Rough figures, taken from calculations and perturbed at random

| formula | system | method | binding energy of the -2 complex [eV] |
|---|---|---|---|
| monoclinic ZrO2 | nearest-neighbour pair of La substituting for Zr and one La atom in place of a host Zr atom | approximate HSE06 | -0.05 |